Output of a DFT surrogate for real and hypothetical materials (not first-principles results)

TiCo$_2$/ZnO (000-1); ML-r²SCAN; interfacial energy -1.74 J/m²
In$_{0.25}$Ga$_{0.75}$P/Si$_{0.125}$Ge$_{0.875}$ heterojunction, pseudomorphic on Zn$_{0.575}$Cd$_{0.425}$Se(110); ML-HSE06 with spin–orbit coupling (remark: this method failed a lab check); CBO (second layer relative to the first layer) -0.28 eV